Formula & Symmetry & System & Method & Result \\
\hline
monoclinic Hf$_2$O(AsO$_4$)$_2$ & C2/m, no. 12 & at 300 K & ML-r2SCAN meta-GGA & monoisotopic lattice thermal conductivity 4 W/m·K \\
monoclinic LuCu$_2$O$_4$ & C2/c, no. 15 & - & ML-r2SCAN meta-GGA & average lattice thermal conductivity κ$_L$ at 300 K without isotope scattering (Boltzmann transport equation, r2SCAN) 14 W/m·K \\
monoclinic Zn$_3$Sb$_2$P$_4$ & Pc, no. 7 & at 300 K & ML-r2SCAN+rVV10 & monoisotopic lattice thermal conductivity 7 W/m·K \\
tetragonal SmBi$_2$O$_4$Br & P4/mmm, no. 123 & at 300 K & ML-r2SCAN meta-GGA & monoisotopic lattice thermal conductivity 7 W/m·K \\
FeP & F-43m & temperature: 300 & ML-r2SCAN+rVV10 & average lattice thermal conductivity κ$_L$ at 300 K without isotope scattering (Boltzmann transport equation, r2SCAN) 95 W/m·K \\
cubic SrLu$_2$Te$_2$Pt$_2$O$_{14}$ & Fd-3m, no. 227 & - & ML-r2SCAN meta-GGA & average lattice thermal conductivity κ$_L$ at 300 K without isotope scattering (Boltzmann transport equation, r2SCAN) 8 W/m·K \\
Ag2 Mg1 Si1 Te4 & I$\bar{4}$2m & - & ML-r2SCAN+rVV10 & average lattice thermal conductivity κ$_L$ at 300 K without isotope scattering (Boltzmann transport equation, r2SCAN) 1.0 W/m·K \\
rhombohedral V$_3$Fe$_2$Ge$_3$Te$_3$O$_{24}$ & R-3, no. 148 & at 300 K & ML-r2SCAN+U & monoisotopic lattice thermal conductivity 9 W/m·K \\
rhombohedral Ra$_2$V$_{26}$Sb$_2$O$_{41}$ & R3m, no. 160 & at 300 K & ML-r2SCAN+rVV10 & monoisotopic lattice thermal conductivity 6 W/m·K \\
Ba5Ga4Te4S7 & Imm2 & - & ML-r2SCAN meta-GGA & average lattice thermal conductivity κ$_L$ at 300 K without isotope scattering (Boltzmann transport equation, r2SCAN) 1.3 W/m·K \\
tetragonal C$_4$H$_2$P$_2$OCl$_4$ & P-42$_1$m, no. 113 & at 300 K & ML-r2SCAN meta-GGA & monoisotopic lattice thermal conductivity 0.9 W/m·K \\
rhombohedral Y$_9$Al$_2$In$_3$SnSe$_{19}$ & R3, no. 146 & - & ML-r2SCAN meta-GGA & average lattice thermal conductivity κ$_L$ at 300 K without isotope scattering (Boltzmann transport equation, r2SCAN) 0.5 W/m·K \\
monoclinic Pb$_2$HfZrO$_6$ & Cm, no. 8 & at 300 K & ML-r2SCAN meta-GGA & monoisotopic lattice thermal conductivity 1.4 W/m·K \\
triclinic C$_{14}$H$_{12}$Pd$_3$N$_2$O$_{12}$ & P-1, no. 2 & at 300 K & ML-r2SCAN+rVV10 & monoisotopic lattice thermal conductivity 1.9 W/m·K \\
monoclinic Be$_2$Sn$_2$Sb$_3$P & C2, no. 5 & - & ML-r2SCAN meta-GGA & average lattice thermal conductivity κ$_L$ at 300 K without isotope scattering (Boltzmann transport equation, r2SCAN) 18 W/m·K \\
BaIn2O4 & P4/mmm & temperature: 300 & ML-r2SCAN meta-GGA & average lattice thermal conductivity κ$_L$ at 300 K without isotope scattering (Boltzmann transport equation, r2SCAN) 5 W/m·K \\